Estimates, from a fitted model

Each compound, then its ML-estimated average atomic volume [Å³ per atom]
P$\bar{1}$ Cu$_2$P$_2$H$_{10}$CBr$_2$O$_{11}$: 10.90
lutetium copper bismuth oxide (LuCuBi$_5$O$_{10}$): 15.13
beryllium aluminum tantalum telluride (BeAl$_{1.982}$Ta$_{0.018}$Te$_4$): 28.7
lutetium iron boride (Lu$_2$Fe$_3$B$_7$): 9.81
Ca$_2$O$_4$Sr: 14.54
Li$_3$MoNO$_3$: 12.34
Al$_{1.02}$In$_{1.96}$Ga$_{1.02}$P$_{3.9}$As$_{0.1}$: 22.7
Rb$_2$Gd$_2$P$_2$Se$_9$: 29.3
Pb$_2$Pd(OF)$_2$: 16.24
potassium tin phosphide (K$_5$SnP$_3$) (P2$_1$/c): 31.4
GaCsBr4: 37.4
BaLaC$_2$O$_6$F: 13.19
Cs2SiAs0.1P1.9: 32.9
CoBi$_2$BrO$_7$: 15.13
GeI$_4$O$_{12}$: 14.91
Pna21 RbSiB3O7: 12.22